ML estimates for known or invented materials (not first-principles results):

We ran ML-r2SCAN+rVV10 shifted to the HSE06 gap on RuSe₆O₆B₂F₈ (I4/m, No. 87) and found that its ideal solar conversion efficiency of a 0.5 micron thick PV cell without phonon-assisted absorption is 2 %.

When CuSrN (C2/c, No. 15) is calculated with ML-r2SCAN shifted to the HSE06 gap, the direct absorption edge (α = 1 μm⁻¹) is 1.2 eV.